Estimated by a model fitted to DFT

Task: estimate the ML-HSE06 result for a potassium atom occupying a hafnium site beside a barium atom occupying a hafnium site in monoclinic HfO2.
Answer: binding energy (positive if they attract) (Fermi level at mid-gap) -0.42 eV

Q: What does ML-HSE06 give for substitutional Ge on the Si site adjacent to Fe on the Si sublattice in 4H-SiC (remark: shallow levels aren't counted)?
A: The energy of the 0/-1 transition above the valence band top is 1.26 eV.